Estimates, from a fitted model

For each compound: ML-estimated volume per atom [Å³]; ML-estimated heat conductivity [W/m·K]
BaOs3.2Re0.8Sb12 is 24 1.85
NaTeNO3F4 is 14.3 1.04
InGa6H18N2Cl3 is 14.2 1.70
Tb4IrAu is 25 1.58
Ca4Ge6Rh7 is 17.7 27.9
Ta3Sr2O9 is 13.4 5.3
Nd2Co2NiO6 is 11.9 3.08
AlF7Li2Ni is 10.3 3.11